Neural-network predictions for real and hypothetical materials.

In2H16RhC16NO5 (P-1) by ML-r2SCAN+rVV10 -> mh 8.6 m_0
Pt3PdRu2 (P4/mmm) by ML-r²SCAN -> average linear thermal expansion coefficient at 300 K 9.2 10⁻⁶/K
glassy silicon yttrium oxynitride (Si0.89Y0.11O0.514N0.954) by ML-r2SCAN+rVV10 (remark: a learned potential made the glass) -> formation energy per atom (E_form) -1.76 eV/atom
glassy Te0.62Si0.26Ge0.07Sb0.05 by ML-r2SCAN with HSE06's shift (remark: a learned potential made the glass; this method failed a lab check) -> predicted Tauc gap energy ET 1.01 eV
Cu3Sn(100) on InF3(10-14), lattice match 2 by ML-r2SCAN+rVV10 with HSE06 band edges (remark: this method failed a lab check) -> Ec − EF at the interface 1.42 eV
Ni7Ge2AsNO15 (Pmn21) by ML-r2SCAN+U+rVV10 (remark: without LO-TO splitting) -> maximum zone-center phonon frequency (no LO-TO splitting) 986 cm^-1
Zr3SiO8 (I-42m), temperature: 300 K by ML-r²SCAN -> isotopically pure lattice thermal conductivity 5.2 W/m-K
copper zinc germanium sulfide (Cu2ZnGeS4) (I-42m), Al(Ge) by ML-HSE (remark: further charges may be stable) -> trap level Et − Ev (0/−) 0.08 eV
ScAgO2 (P63/mmc), Te(O) by ML-r2SCAN with HSE06 band edges (remark: further charges may be stable) -> trap level Et − Ev (+/0) 1.19 eV
FeGa2Se3S (P1) by ML-r²SCAN -> ion-clamped dielectric constant (r²SCAN) 6.80
glassy Te0.32Ge0.3Si0.2S0.18 by ML-r2SCAN+rVV10 (remark: a learned potential made the glass) -> Young's modulus 28.5 GPa
Cs2Ge2O3Se2 (P-43m), temperature: 300 by ML-r²SCAN -> isotropic average of the lattice thermal conductivity tensor at 300 K without isotopic disorder (phonon Boltzmann equation, r2SCAN meta-GGA) 0.42 W/m-K